{"formula": "CaMgGe2Ga2", "sg": "P-3m1", "xc": "ML-r²SCAN", "elastic stiffness C11 [GPa]": 115}
{"formula": "YAlOS(102) (P4/nmm) with a pyrochlore Gd2Ti2O7(100) overlayer", "xc": "ML-r2SCAN+rVV10", "interface dipole Δ [eV]": -0.22}